Estimates, from a fitted model

Columns: ML-estimated thermal conductivity [W/m·K]; ML-estimated melting point [kelvins]; ML-estimated characteristic Debye temperature [K]
Ag2SnHgO4 = 2.78 1101 200
B0.6Sb1.4O3 = 2.41 973 277
Zr0.9Y0.1O1.926 = 2.93 2374 550
Yb2Ba6Pt5O16 = 1.91 1828 276
BeAl1.96Cr0.04O4 = 25.2 2223 1032
LaBiO3 = 1.42 1631 264
KCaP = 2.80 1387 299
BeSnAs2 [I-42d, No. 122] = 10.9 1219 347